crystal  symmetry  case  functional  remark  result
Ti4CO5  C2  Ti and C on each other's sites, charge: 0  ML-r2SCAN  -  site-exchange energy for two neighboring atoms 6.79 eV
cesium calcium chromium chloride (CsCaCrCl₆)  P312  -  ML-r²SCAN+U+rVV10  -  mh 15.2 m₀
Au solute in Cu at 650 K  -  -  ML-r2SCAN  -  grain boundary segregation free energy -0.33 eV
Ba₃Pd₃In intermetallic  Cmcm  -  ML-r2SCAN  -  formation enthalpy -0.60 eV/atom
Cd₄SbBr₅  Immm  -  ML-r²SCAN+rVV10  -  electron band mass 0.219 m₀
2L-Mn₂Se₂O₉  -  -  ML-r²SCAN+rVV10  this method failed a lab check  work of separation 0.422 J m⁻²
amorphous Ti0.9Sr0.1O1.9 on monolayer WSe2  -  -  ML-r²SCAN with hybrid band edges  a learned potential made the glass; this method failed a lab check  conduction band offset Ec(insulator) − Ec(semiconductor) 0.01 eV
P-3m1 SrMg2N2(0001) on Pnma SrSnO3(010), fit 3  -  -  ML-r²SCAN+rVV10  this method failed a lab check  work of separation 2.76 J m⁻²
CaIr₄Ga₈ intermetallic  P6₃22  -  ML-r2SCAN  -  estimated band gap 0.00 eV
Zn15P2S7O27  Imm2  -  ML-r2SCAN  -  electron band mass 0.77 m₀
KNbO₃/KNb₀.₅Ta₀.₅O₃, (001) orientation, at the in-plane lattice constant of AgNbO₃  -  -  an ML model of a dielectric-dependent hybrid + SOC  this method failed a lab check  valence band offset Ev(first layer) − Ev(second layer) 0.11 eV
SiB₄Te₃  Cmmm  -  ML-PBEsol  -  bulk resistivity at room temperature 23.7 μΩ·cm